Machine-learning estimates, not calculations

SrPd$_{2}$(110)/NiS(02$\bar{2}$1) | estimated r²SCAN+rVV10 | work of separation 2.1 J/m²
YIr$_{2}$(110)/PtCoO$_{2}$(0001) | estimated r²SCAN+rVV10 | work of separation 5.2 J/m²
Pnma CoB(110) on Immm Li2PdO2(001) | estimated r²SCAN+rVV10 (remark: this method failed a lab check: work of separation) | work of separation 1.7 J/m²
ZrSi$_{2}$(001)/PrCd(100) | estimated r²SCAN+rVV10 | work of separation 2.4 J/m²
Ag(111)/CuGaSe$_{2}$(101) | estimated r²SCAN+rVV10 (remark: this method failed a lab check: work of separation) | work of separation 1 J/m²
Fm-3m LaN(100) on Pnma CuSbS2(001) | estimated r²SCAN+rVV10 | work of separation 1.1 J/m²
TiAl(110)/MgPd(100) | estimated r²SCAN+rVV10 | work of separation 3.5 J/m²
Ag(100)/Co$_{2}$MnSi(110) | estimated r²SCAN+rVV10 | work of separation 2.6 J/m²
TiW(100) [bcc (100)]/LaP(100) | estimated r²SCAN+rVV10 (remark: this method failed a lab check: work of separation) | work of separation 2.7 J/m²
Ca(001) on ZrO2(101) (tetragonal zirconia structure) | estimated r²SCAN+rVV10 (remark: this method failed a lab check: a work of adhesion's change between two substrates) | work of separation 1.2 J/m²
Mo(100)/Pd$_{3}$Sn(100) | estimated r²SCAN+rVV10 | work of separation 4.3 J/m²
Pm-3m TiRe(100) on Fm-3m Al(100) | estimated r²SCAN+rVV10 | work of separation 5.2 J/m²
Pt(111)/BiOI(001) | estimated r²SCAN+rVV10 (remark: this method failed a lab check: work of separation) | work of separation 0.6 J/m²
LaPt$_{2}$(111)/TiTe$_{2}$(0001) | estimated r²SCAN+rVV10 | work of separation 1.5 J/m²
Nb(111)/CuAu$_{3}$(110) | estimated r²SCAN+rVV10 | work of separation 4.2 J/m²
Ni(001) on Ti-ended Ti2SnC(0001) (211 MAX structure) | estimated r²SCAN+rVV10 (remark: this method has passed no lab check, and failed one on pairs that react) | work of separation 5.2 J/m²
HfIr$_{3}$(100)/SrSn(111) | estimated r²SCAN+rVV10 | work of separation 3.4 J/m²
Ti$_{2}$GaN(0001)/Li(100) | estimated r²SCAN+rVV10 | work of separation 2 J/m²
YP(100)/Ni$_{3}$Sn$_{4}$(001) | estimated r²SCAN+rVV10 | work of separation 1.3 J/m²
ZnSb(010)/AuBr(001) | estimated r²SCAN+rVV10 | work of separation 0.2 J/m²
Rh(111)/Al(110) | estimated r²SCAN+rVV10 | work of separation 4.7 J/m²
WN(10$\bar{1}$0)/FeP$_{2}$(101) | estimated r²SCAN+rVV10 (remark: this method failed a lab check: work of separation) | work of separation 1.4 J/m²
KLaS$_{2}$(10$\bar{1}$4)/CdZnTe$_{2}$(100) [zincblende (110)] | estimated r²SCAN+rVV10 | work of separation 0.4 J/m²
Fe$_{3}$Al$_{2}$Si$_{4}$(010)/Zr(0001) | estimated r²SCAN+rVV10 | work of separation 3.5 J/m²
LaCu$_{2}$(0001)/AgScSe$_{2}$(10$\bar{1}$0) | estimated r²SCAN+rVV10 (remark: this method failed a lab check: work of separation) | work of separation 1.7 J/m²
I4/mmm TiGa3(101) on P21/c ZrO2(11-1) | estimated r²SCAN+rVV10 (remark: this method failed a lab check: work of separation) | work of separation 1.1 J/m²
IrP$_{3}$(100)/PrOCl(001) | estimated r²SCAN+rVV10 | work of separation 0.3 J/m²
HoTl(110)/CoSn$_{2}$(101) | estimated r²SCAN+rVV10 | work of separation 1.8 J/m²
TiAl$_{3}$(001)/KH(100) | estimated r²SCAN+rVV10 (remark: this method failed a lab check: work of separation) | work of separation 0.9 J/m²
P-3m1 Ag2F(10-10) on P63/mmc YSF(0001) | estimated r²SCAN+rVV10 (remark: this method failed a lab check: work of separation) | work of separation 0.8 J/m²
TiSe(10$\bar{1}$0)/Rh(100) | estimated r²SCAN+rVV10 | work of separation 3.4 J/m²
ScB$_{2}$(10$\bar{1}$1)/MgH$_{2}$(110) | estimated r²SCAN+rVV10 (remark: this method failed a lab check: work of separation) | work of separation 1.6 J/m²